ML-r2SCAN and r2SCAN+rVV10 gives Ca$_{2}$OI$_{2}$ in Ibam, #72 a static relative permittivity of 9.3.

ML-r2SCAN+U and HSE06 predicts that Zr3Mn4Ag8SnO16 in C2/m has a static relative permittivity of 11.6.

ML-hybrid DFT (HSE06) predicts that Sm$_{2}$MgHfO$_{6}$ in P2$_{1}$/c, #14 has a static relative permittivity of 21.1.

ML-DFT (r2SCAN) predicts that RbPb2I4Br in P21/c has a static relative permittivity of 19.5.

ML-r2SCAN and r2SCAN+rVV10 predicts that Ga$_{3}$AsS$_{2}$Se in Cm, #8 has a static relative permittivity of 10.4.

ML-DFT (r2SCAN) predicts that Pb2Zn(BO3)2 in C2/m has a static relative permittivity of 26.1.

ML-r2SCAN+U and HSE06 predicts that MgCu$_{4}$O$_{10}$ in Amm2, #38 has a static relative permittivity of 8.2.

ML-r2SCAN+U and HSE06 gives InCrF$_{5}$ in Immm, #71 a static relative permittivity of 5.93.

ML-DFT (r2SCAN) gives CaHfTeO$_{6}$ in P$\bar{3}$1c, #163 a static relative permittivity of 11.1.

ML-DFT (r2SCAN) predicts that Li$_{6}$MoN$_{4}$ in P4$_{2}$/nmc, #137 has a static relative permittivity of 9.9.

ML-r2SCAN and r2SCAN+rVV10 predicts that LiSrP in P$\bar{6}$2m, #189 has a static relative permittivity of 15.3.

ML-hybrid DFT (HSE06) predicts that Dy$_{2}$O$_{3}$ in P3m1, #156 has a static relative permittivity of 18.2.